None of the values below was calculated or measured; each is a machine-learned estimate of what the named method would yield. Some random noise has been added.

System: the interface between Ir(111) and KCl(001) (rock salt structure) containing 8.2 S atoms per square nanometre (remark: not checked against measurements); functional: ML-predicted r2SCAN; separation energy per unit area (after relaxation, impurity kept on the side that minimizes the energy): 0.3 J/m².
The table lists the ML-predicted r2SCAN work of separation for Os(0001) on ZnO(10-10) (wurtzite structure) with H at 8.0 atoms per nm² where the two meet (remark: not checked against measurements) as about 1.0 J/m².
Within the ML-predicted r2SCAN approximation, the separation energy per unit area (after relaxation, impurity kept on the side that minimizes the energy) for the Cr(110)/Ti-ended Ti5Si3(0001) (Mn5Si3 structure) stack with H impurities at 2.8e14 cm⁻² between the layers (remark: not checked against measurements) takes the value 3.13 J/m2.
Evaluating the relaxed work of separation (cost per unit area of detaching the film, with the impurity on the more favourable face) for the interface between Au(001) and Ta2B(101) (CuAl2 structure) containing S impurities at 5.4e14 cm⁻² (remark: this method has passed no lab check, and failed one on pairs that react) with ML-predicted r2SCAN+rVV10 gives 1.07 J/m2.
For Au(001)/TaC(001) (rock salt structure) with 3.8 atoms of O per square nanometre between film and substrate (remark: not checked against measurements), the work of separation (relaxed separated slabs minus the joined interface, per unit area, with the impurity on its preferred side) expected from ML-predicted r2SCAN is about 0.26 J/m².
